{"formula": "amorphous Co64Ti26Nb10 oxide", "xc": "ML-r2SCAN+rVV10", "remark": "a learned potential made the glass", "ρ [g/cc]": 4.94}
{"formula": "Hg7 Te16 Tl16 Zr1", "sg": "P1", "xc": "ML-HSE06", "predicted band gap [eV]": 1.00}
{"formula": "Ag2 In1 La2 (211)", "sg": "P4/mbm", "xc": "ML-r²SCAN", "surface energy [J/m2]": 0.88}
{"formula": "Cu1 In1 S12 Sc9 Te3 Ti1", "sg": "P2/m", "xc": "ML-r²SCAN", "bare plasma frequency ωpl [eV]": 1.29}